A fitted model's guesses for possibly hypothetical materials (not simulated directly)

Tb/3C-SiC(110) Schottky contact
functional: ML-r2SCAN
interface energy: 0.83 J m-2

TiOs/ZnO(0001) Schottky contact
functional: ML-r2SCAN
interface energy: -0.46 J m-2

OsB2 on ZnO(000-1)
functional: ML-r2SCAN
interface energy: 0.85 J m-2

PdSn4/AlN(000-1) Schottky contact
functional: ML-r2SCAN
interface energy: 1.75 J m-2

ZrVSi/GaN(0001) Schottky contact
functional: ML-r2SCAN
interface energy: 0.49 J m-2

TiRe/diamond(001) Schottky contact
functional: ML-r2SCAN
interface energy: 3.32 J m-2

La5Si3/c-BN(001) Schottky contact
functional: ML-r2SCAN
interface energy: 2.95 J m-2

HfIr3/ZnO(0001) Schottky contact
functional: ML-r2SCAN
interface energy: -0.52 J m-2

LaSn3/AlGaN2(000-1) Schottky contact
functional: ML-r2SCAN
interface energy: 1.11 J m-2

Rh/AlN(000-1) Schottky contact
functional: ML-r2SCAN
interface energy: 2.28 J m-2

Nb3Sn/GaP(110) Schottky contact
functional: ML-r2SCAN
interface energy: 0.41 J m-2

TiCr2/SiGe(001) Schottky contact
functional: ML-r2SCAN
interface energy: 0.23 J m-2